Machine-learning estimates, not calculations

Task: estimate the surrogate r2SCAN+rVV10 result for Rh(001) on Sn-ended Ti2SnC(0001) (211 MAX structure) (remark: this method has passed no lab check, and failed one on pairs that react).
Answer: work of separation 4.31 J/m²

Q: What does surrogate r2SCAN+rVV10 give for FePt(101) grown on Ba₃SnO(110)?
A: The work of separation is 1.13 J/m².

Q: What does surrogate r2SCAN+rVV10 give for Y₃Ge₄(001) grown on IrSi(010)?
A: The work of separation is 2.69 J/m².

Q: What does surrogate r2SCAN+rVV10 give for Au(111) grown on LaZn₅(0001)?
A: The work of separation is 2.94 J/m².

Task: estimate the surrogate r2SCAN+rVV10 result for ScS(100) grown on CaCd₂As₂(0001) (remark: this method failed a lab check: work of separation).
Answer: work of separation 0.77 J/m²

Q: What does surrogate r2SCAN+rVV10 give for HfMo₂(111) grown on Li(100)?
A: The work of separation is 2.47 J/m².

Q: What does surrogate r2SCAN+rVV10 give for Pm-3m LaSn3(110) on P21/m TiS3(10-1) (remark: this method failed a lab check: work of separation)?
A: The work of separation is 1.15 J/m².

Q: What does surrogate r2SCAN+rVV10 give for Hf₃Si₂(100) grown on TaB(111)?
A: The work of separation is 3.92 J/m².

Task: estimate the surrogate r2SCAN+rVV10 result for Sc₃InN(100) grown on Nb₂AlC(101̄0).
Answer: work of separation 2.21 J/m²

Q: What does surrogate r2SCAN+rVV10 give for Sc₃InN(100) grown on YNiBi(100) (remark: this method failed a lab check: work of separation)?
A: The work of separation is 2.53 J/m².

Task: estimate the surrogate r2SCAN+rVV10 result for Mg(101̄0) grown on Ba₂TiO₄(010) (remark: this method failed a lab check: work of separation).
Answer: work of separation 0.72 J/m²

Task: estimate the surrogate r2SCAN+rVV10 result for Fd-3m YRh2(100) on Fm-3m ZrB12(100).
Answer: work of separation 4.49 J/m²

Q: What does surrogate r2SCAN+rVV10 give for VB(010) grown on cubic ZrO₂(110) (remark: this method failed a lab check: work of separation)?
A: The work of separation is 2.46 J/m².

Q: What does surrogate r2SCAN+rVV10 give for PtCoO₂(0001) grown on SnO₂(101) (remark: this method failed a lab check: work of separation)?
A: The work of separation is 3.96 J/m².

Q: What does surrogate r2SCAN+rVV10 give for P-421c Pd4S(001) on P-3m1 MgCl2(0001) (remark: this method failed a lab check: work of separation)?
A: The work of separation is 0.43 J/m².

Q: What does surrogate r2SCAN+rVV10 give for P-31c Ti6O(0001) on R-3c CaCO3(0001) (remark: this method failed a lab check: work of separation)?
A: The work of separation is 1.69 J/m².